Output of a DFT surrogate for real and hypothetical materials (not first-principles results).

We ran ML-r2SCAN, quasi-harmonic to first order on In3TaN4 (P63/mmc) and found that its mean linear thermal expansion at 300 K by r2SCAN is 9 10⁻⁶/K.
We ran ML-r2SCAN on VZn (Cmcm) and found that its mean linear thermal expansion at 300 K is 13 ppm/K.
We ran ML-r2SCAN, quasi-harmonic to first order on Sr<sub>6</sub>Lu<sub>2</sub>Al<sub>4</sub>O<sub>15</sub> (C2) and found that its mean linear thermal expansion at 300 K by r2SCAN is 9 10⁻⁶/K.
When MoCrC<sub>2</sub> (P6<sub>3</sub>/mmc) is calculated with ML-r2SCAN, the mean linear thermal expansion at 300 K is 6 ppm/K.
When BaZnSi<sub>3</sub>P<sub>4</sub> (P2<sub>1</sub>/m) is calculated with ML-r2SCAN+rVV10, quasi-harmonic to first order, the mean linear thermal expansion at 300 K by r2SCAN is 9 10⁻⁶/K.
We ran ML-r2SCAN, quasi-harmonic to first order on Sc<sub>2</sub>S<sub>3</sub> (R-3c) and found that its mean linear thermal expansion at 300 K by r2SCAN is 9 10⁻⁶/K.
When Zr2VMo5N3 (P4/mmm) is calculated with ML-r2SCAN, quasi-harmonic to first order, the mean linear thermal expansion at 300 K by r2SCAN is 6 10⁻⁶/K.
We ran ML-r2SCAN, quasi-harmonic to first order on Ca<sub>4</sub>Pd<sub>3</sub> (I-43d) and found that its mean linear thermal expansion at 300 K by r2SCAN is 17 10⁻⁶/K.
When TaAl (Fd-3m) is calculated with ML-r2SCAN, the mean linear thermal expansion at 300 K is 7 ppm/K.
When NaCoO<sub>2</sub> (P-3) is calculated with ML-r2SCAN, quasi-harmonic to first order, the mean linear thermal expansion at 300 K by r2SCAN is 11 10⁻⁶/K.
We ran ML-r2SCAN, quasi-harmonic to first order on CuNb5B3 (P3m1) and found that its mean linear thermal expansion at 300 K by r2SCAN is 6 10⁻⁶/K.
When Ni<sub>2</sub>MoSi<sub>2</sub> (P4/mbm) is calculated with ML-r2SCAN, quasi-harmonic to first order, the mean linear thermal expansion at 300 K by r2SCAN is 9 10⁻⁶/K.
We ran ML-r2SCAN, quasi-harmonic to first order on Y3Mn8Co13Sb11 (Imm2) and found that its mean linear thermal expansion at 300 K by r2SCAN is 12 10⁻⁶/K.
We ran ML-r2SCAN on La<sub>2</sub>Y<sub>3</sub>Au<sub>2</sub> (Pnma) and found that its mean linear thermal expansion at 300 K is 11 ppm/K.
When Mg<sub>4</sub>Be<sub>3</sub>Zn<sub>9</sub>Te<sub>16</sub> (Pca2<sub>1</sub>) is calculated with ML-r2SCAN, the mean linear thermal expansion at 300 K is 8 ppm/K.
We ran ML-r2SCAN, quasi-harmonic to first order on Hf<sub>16</sub>Sc<sub>24</sub>Ta<sub>5</sub>Ti<sub>6</sub>Nb<sub>5</sub> (P6mm) and found that its mean linear thermal expansion at 300 K by r2SCAN is 8 10⁻⁶/K.
We ran ML-r2SCAN on Co<sub>3</sub>AuSi<sub>8</sub> (Pm-3m) and found that its mean linear thermal expansion at 300 K is 9 ppm/K.
We ran ML-r2SCAN, quasi-harmonic to first order on Li2BaP2O7 (C2/c) and found that its mean linear thermal expansion at 300 K by r2SCAN is 15 10⁻⁶/K.
When MgGeSiO<sub>5</sub> (C2/c) is calculated with ML-r2SCAN, quasi-harmonic to first order, the mean linear thermal expansion at 300 K by r2SCAN is 7 10⁻⁶/K.
When K3BiSe4 (Pnma) is calculated with ML-r2SCAN, the mean linear thermal expansion at 300 K is 31 ppm/K.
We ran ML-r2SCAN on Sc<sub>3</sub>InO<sub>6</sub> (Pmmm) and found that its mean linear thermal expansion at 300 K is 7 ppm/K.
We ran ML-r2SCAN, quasi-harmonic to first order on Hf<sub>2</sub>ZrTa<sub>3</sub>N<sub>9</sub> (Pba2) and found that its mean linear thermal expansion at 300 K by r2SCAN is 7 10⁻⁶/K.
We ran ML-r2SCAN, quasi-harmonic to first order on Na3Li3ZnS4 (R-3m) and found that its mean linear thermal expansion at 300 K by r2SCAN is 26 10⁻⁶/K.
When Th3P4-type Nd<sub>3</sub>Te<sub>4</sub> is calculated with ML-r2SCAN, quasi-harmonic to first order, the mean linear thermal expansion at 300 K by r2SCAN is 21 10⁻⁶/K.
We ran ML-r2SCAN, quasi-harmonic to first order on ScAlSi<sub>3</sub> (Cmcm) and found that its mean linear thermal expansion at 300 K by r2SCAN is 12 10⁻⁶/K.
When Sr<sub>12</sub>Er<sub>4</sub>As<sub>5</sub>Br<sub>4</sub>N<sub>4</sub> (P4/nmm) is calculated with ML-r2SCAN, the mean linear thermal expansion at 300 K is 14 ppm/K.
When Ca2ZnGe2OS6 (P-421m) is calculated with ML-r2SCAN, the mean linear thermal expansion at 300 K is 12 ppm/K.
When AuNO3 (R-3c) is calculated with ML-r2SCAN+U, the mean linear thermal expansion at 300 K is 23 ppm/K.
We ran ML-r2SCAN on Si<sub>2</sub>Sn<sub>3</sub>Ge<sub>5</sub> (Cmm2) and found that its mean linear thermal expansion at 300 K is 6 ppm/K.
We ran ML-r2SCAN, quasi-harmonic to first order on ScWB<sub>4</sub> (P2/m) and found that its mean linear thermal expansion at 300 K by r2SCAN is 5 10⁻⁶/K.
When CoSnNbO<sub>6</sub> (P-31m) is calculated with ML-r2SCAN, the mean linear thermal expansion at 300 K is 5 ppm/K.
When Au<sub>2</sub>SnIn (P4/mmm) is calculated with ML-r2SCAN, quasi-harmonic to first order, the mean linear thermal expansion at 300 K by r2SCAN is 22 10⁻⁶/K.